Estimates for ideal, clean interfaces

* Pd(111) bonded to Si-ended Mo₅Si₃(110): ML-r2SCAN+rVV10 (remark: this method has passed no lab check, and failed one on pairs that react) interfacial cleavage energy 4.2 J/m2